1. NiZrTe2 (space group Cmce), (010) surface: ML-r2SCAN+rVV10 surface energy 0.16 J/m2